A fitted model's guesses for known or invented materials (not calculations):

## Y4RuGa12 (Im-3m, cubic)
ML-DFT (r2SCAN) results
predicted band gap: 0.00 eV